Formula & Symmetry & Functional & Estimated SOC-corrected band gap [eV] \\
\hline
AuCu$_2$Gd$_3$O$_6$ & C2/m & ML-hybrid DFT (HSE06) & 3.18 \\